These calculated values have been blurred a little, so none is exact

Within approximate HSE06 hybrid DFT, a vacant O site neighboring a vacant Si site (Va(O)–Va(Si)) in orthorhombic disilicon dinitride oxide (Si₂N₂O) [Cmc2₁] is found to have a transition level above valence band (-1/-2) of 3.82 eV. Within approximate HSE06 hybrid DFT, Sr incorporated on the Zr sublattice neighboring Ta incorporated on the Zr sublattice (Sr(Zr)–Ta(Zr)) in m-zirconium(IV) oxide (remark: the host may rearrange around Sr_Zr(0)) is found to have a binding energy (positive if they attract) (between neutral defects) of 3.32 eV. Within approximate HSE06 hybrid DFT, C incorporated on the B sublattice neighboring C incorporated on the N sublattice (C(B)–C(N)) in cubic boron nitride (BN) [F4̄3m] is found to have a binding energy (positive if they attract) (Fermi level at the valence band's top) of 0.83 eV. N on O's site next to Sc on Hf's site in monoclinic HfO2 [P21/c] was studied in approximate HSE06 hybrid DFT (remark: N_O–Sc_Hf(+4) has rearranged away from the named sites; N_O–Sc_Hf(+3) has rearranged away from the named sites), where its transition level above valence band (+4/+3) equals 0.45 eV. Within approximate HSE06 hybrid DFT, S incorporated on the N sublattice neighboring a vacant Ga site (S(N)–Va(Ga)) in gallium mononitride (GaN) (remark: S_N–v_Ga can rearrange into a lower defect) is found to have a binding energy (positive if they attract) (S_N(+1) + v_Ga(-3) → S_N–v_Ga(-2)) of 2.65 eV. Within approximate HSE06 hybrid DFT, B incorporated on the Mg sublattice neighboring F incorporated on the O sublattice (B(Mg)–F(O)) in magnesium monoxide (MgO) (remark: B_Mg–F_O can rearrange into a lower defect) is found to have a binding energy (positive if they attract) (Fermi level at mid-gap) of 0.15 eV. La incorporated on the Hf sublattice neighboring Sr incorporated on the Hf sublattice (La(Hf)–Sr(Hf)) in monoclinic ordered Hf₀.₅Zr₀.₅O₂ [Pc] (alloy in an ordered configuration) was studied in approximate HSE06 hybrid DFT (remark: the host may rearrange around La_Hf–Sr_Hf(+1); the host may rearrange around Sr_Hf(+1)), where its binding energy (positive if they attract) (La_Hf(0) + Sr_Hf(+1) → La_Hf–Sr_Hf(+1)) equals -0.07 eV. Within approximate HSE06 hybrid DFT, substitutional Sn neighboring a C interstitial defect (Sn(Si)–Cᵢ) in elemental silicon (Si) is found to have a binding energy (positive if they attract) (Sn_Si(0) + C_i(+1) → Sn_Si–C_i(+1)) of 0.48 eV. N incorporated on the O sublattice neighboring N incorporated on the O sublattice (N(O)–N(O)) in quartz (silicon(IV) oxide) [P3₂21] was studied in approximate HSE06 hybrid DFT, where its binding energy (positive if they attract) (N_O(-1) + N_O(0) → N_O–N_O(-1)) equals 0.91 eV. Within approximate HSE06 hybrid DFT, Ga-vacancy-assisted migration of Ga-site Hf in gallium monoarsenide (GaAs) (2- charge state) is found to have a migration barrier (in all three dimensions) of 1.93 eV. Within approximate HSE06 hybrid DFT, Al incorporated on the Si sublattice neighboring B incorporated on the C sublattice (Al(Si)–B(C)) in 3C-carborundum [F4̄3m] is found to have a transition level above valence band (-1/-2) of 2.54 eV. Moᵢ diffusion in β-gallium sesquioxide (4+ charge state, unpaired electrons: 2) was studied in approximate r2SCAN meta-GGA (remark: r2SCAN's barrier changed by +0.31 eV from the smaller supercell to the larger, so it may not be converged in the cell's size; In r2SCAN a form with the displaced host atom further from the guest, or the host further rearranged, lies up to 0.3 eV below the lowest compact form), where its migration barrier (along [0 0 1]) equals 1.29 eV. Mg incorporated on the Ga sublattice neighboring Mg incorporated on the Ga sublattice (Mg(Ga)–Mg(Ga)) in gallium monophosphide (GaP) was studied in approximate HSE06 hybrid DFT, where its transition level below conduction band (-1/-2) equals 1.34 eV. Zr on Y's site next to interstitial O in cubic Y2O3 [Ia-3] was studied in approximate HSE06 hybrid DFT, where its transition level above valence band (+1/-1) equals 1.58 eV. F incorporated on the O sublattice neighboring Ti incorporated on the Hf sublattice (F(O)–Ti(Hf)) in hafnon (hafnium(IV) silicate) was studied in approximate HSE06 hybrid DFT (remark: the host may rearrange around F_O(-1)), where its binding energy (positive if they attract) (F_O(-1) + Ti_Hf(-2) → F_O–Ti_Hf(-3)) equals -1.07 eV. Within approximate HSE06 hybrid DFT, Se incorporated on the S sublattice neighboring a vacant S site (Se(S)–Va(S)) in molybdenite (moly disulfide) [P6₃/mmc] (remark: Se_S–v_S(-1) has its parts in two layers) is found to have a transition level above valence band (0/-1) of 0.46 eV. O-vacancy-assisted migration of O-site Cl in garnet Y₃Al₅O₁₂ (3+ charge state) was studied in approximate r2SCAN meta-GGA, where its migration barrier (in all three dimensions) equals 1.91 eV. Ge incorporated on the Al sublattice neighboring Ge incorporated on the Al sublattice (Ge(Al)–Ge(Al)) in alpha-aluminum(III) oxide [R3̄c] was studied in approximate HSE06 hybrid DFT, where its transition level above valence band (0/-2) equals 5.52 eV. Siᵢ diffusion in bixbyite diindium trioxide (4+ charge state) was studied in approximate r2SCAN meta-GGA, where its migration barrier (in all three dimensions) equals 2.16 eV. Within approximate HSE06 hybrid DFT, Be migration by the vacancy mechanism in La2O3 [P-3m1] (hexagonal, on La's site, paired with a vacancy of La, charge -4) (remark: The guest and the vacancy have formal charges of one sign, so they may repel, and be kept together only by the definition) is found to have a migration barrier (within the (0 0 1) plane) of 0.73 eV. A H interstitial defect neighboring a H interstitial defect (Hᵢ–Hᵢ) in rutile germanium(IV) oxide was studied in approximate HSE06 hybrid DFT (remark: at or just beyond a band edge in HSE06), where its transition level above valence band (+2/0) equals 4.27 eV. O incorporated on the N sublattice neighboring a H interstitial defect (O(N)–Hᵢ) in β-trisilicon tetranitride was studied in approximate HSE06 hybrid DFT (remark: the host may rearrange around O_N–H_i(0)), where its binding energy (positive if they attract) (O_N(+1) + H_i(-1) → O_N–H_i(0)) equals 2.73 eV. Substitutional Sb neighboring substitutional Sb (Sb(Ge)–Sb(Ge)) in germanium (Ge) was studied in approximate HSE06 hybrid DFT, where its binding energy (positive if they attract) (Sb_Ge(+1) + Sb_Ge(+1) + 2 e⁻ → Sb_Ge–Sb_Ge(0)) equals -0.14 eV. C-vacancy-assisted migration of C-site Ga in diamond-cubic carbon (2- charge state, unpaired electrons: 1) was studied in approximate r2SCAN meta-GGA (remark: r2SCAN's barrier changed by -0.39 eV from the smaller supercell to the larger, so it may not be converged in the cell's size), where its migration barrier (in all three dimensions) equals 7.69 eV.